ML estimates for materials that may not exist (not simulated directly)

## PdIr$_{2}$V$_{4}$Al in I4/mmm, (001) surface plane
ML-r2SCAN results
γ$_{surf}$: 2.26 J m-2

## a-Hf$_{0.6}$Zr$_{0.4}$O$_{2}$ on a WSe$_{2}$ monolayer substrate
ML-r2SCAN with hybrid band edges results
remark: a learned potential made the glass; this method failed a lab check
conduction band offset (Hf$_{0.6}$Zr$_{0.4}$O$_{2}$ relative to WSe$_{2}$): 1.31 eV

## Zr$_{3}$W/a-SiO$_{2}$ stack
ML-r2SCAN results
remark: a learned potential made the glass
unrelaxed work of separation: 3.02 J m-2

## Cu$_{3}$Au(111)/PtSe$_{2}$ monolayer contact
ML-r2SCAN+rVV10 results
unrelaxed work of separation W$_{sep}$: 1.06 J m-2

## L12 Rh$_{3}$Sc, neutral missing Rh atom (VRh), Rh-rich
ML-r2SCAN results
energy of formation: 1.88 eV

## ordered ScHf$_{0.75}$Zr$_{0.25}$ in C2/m
ML-r2SCAN results
ω$_{p}$: 2.88 eV

## CuRhBa in P-6m2
ML-r2SCAN results
ω$_{p}$: 2.58 eV

## Sc$_{3}$Cr$_{4}$Hf$_{2}$C$_{3}$ in C2/c
ML-r2SCAN results
ω$_{p}$: 1.34 eV

## Cu$_{3}$Au(111)/Sr-terminated SrZrO$_{3}$(010) interface
ML-r2SCAN+rVV10 with HSE06 band edges results
barrier height Φ$_{Bn}$: 2.26 eV

## amorphous Si36Nb27In23Ga14 oxide
ML-r2SCAN results
remark: a learned potential made the glass
DC dielectric constant: 10.5

## Cu(001)/LaScO$_{3}$(001) interface
ML-r2SCAN+rVV10 results
remark: this method failed a lab check
work of separation W$_{sep}$: 1.29 J m-2

## Ti2In5 on 6H-SiC(0001)
ML-r2SCAN results
specific interface energy γ$_{i}$: 1.50 J m-2

## Au$_{3}$Ir/a-HfO$_{2}$ stack
ML-r2SCAN results
remark: a learned potential made the glass; this method failed a lab check
eWF: 4.85 eV

## PdP2 in Pnnm
ML-r2SCAN results
α$_{V}$/3 at 300 K: 6.7 ppm/K

## Mg4SiP2Se3 in C2/c
ML-r2SCAN results
G-modulus: 34.1 GPa

## Re(10-10)/ZrS$_{2}$ monolayer contact
ML-r2SCAN+rVV10 results
unrelaxed work of separation W$_{sep}$: 2.69 J m-2